Estimates for ideal, clean interfaces

Within estimated r²SCAN+rVV10, P4/nmm BaHCl(001) with an I4/mcm Ta₂Si(211) overlayer (remark: this method failed a lab check: work of separation) is found to have an ideal work of separation of 0.7 J/m2.